Sr3B2S6 (C2/c), Li substituting for Sr (Li_Sr) | ML-r2SCAN with HSE06 band edges (remark: further charges may be stable) | (0/-1) level relative to the valence band maximum 0.80 eV